# Values estimated by a neural network for materials that may not exist

[ML-r2SCAN] monoclinic Ta4Nb4Re (20-1) (space group C2/m, No. 12): vacuum work function = 4.15 eV
[ML-r2SCAN] V3S4 (space group P63/m), (11-20) surface: vacuum work function = 5.08 eV
[ML-r2SCAN] Mn16Al24Si2Ni (space group Immm), (110) surface: vacuum work function = 4.36 eV
[ML-r2SCAN] rhombohedral Hf2CBi2 (10-12) (space group R-3m, No. 166): vacuum work function = 3.98 eV